Surrogate-model predictions

With estimated r²SCAN+rVV10, we obtain for ZrTe(101̄1) (P6̄m2) on Ta₂N(101̄0) (P3̄1m) a work of separation of 3.39 J/m².
Calculations on P63/mmc Mg(0001) on I4/m CsAgO(110) with estimated r²SCAN+rVV10 (remark: this method failed a lab check: work of separation) yield a work of separation of 0.58 J/m².